Within an ML model of a dielectric-dependent hybrid + SOC, NaSbO3/BaZr0.75Sn0.25O3 on AgSbO3(001) (remark: this method failed a lab check) is found to have a hole barrier from the first layer into the second of -0.47 eV.
the Ta host with Rh solute at T = 650 K was studied in ML-r2SCAN, where its free energy of segregation to grain boundaries equals -0.60 eV.
An oxygen vacancy defect in SmInO3 [Ibca] was studied in ML-DD-RSH-CAM (remark: further charges may be stable; 4f levels left out), where its transition level above valence band (+1/0) equals 3.78 eV.
The (100) surface of AgIn5B8 [F-43m] was studied in ML-r2SCAN+rVV10, where its surface energy equals 0.90 J/m².